# Output of a DFT surrogate for materials that may not exist (not simulated directly)

PbHfO3/LaSc0.25Y0.75O3 heterojunction, pseudomorphic on Ba0.5Sr0.5TiO3(001)
functional: an ML model of a dielectric-dependent hybrid + spin-orbit coupling
remark: this method failed a lab check
barrier height for holes going from PbHfO3 to LaSc0.25Y0.75O3: 0.70 eV

KTaO3/Ca0.5Pb0.5SnO3 on PbZr0.25Sn0.75O3(001)
functional: an ML model of a dielectric-dependent hybrid + spin-orbit coupling
remark: this method failed a lab check
barrier height for holes going from KTaO3 to Ca0.5Pb0.5SnO3: -0.49 eV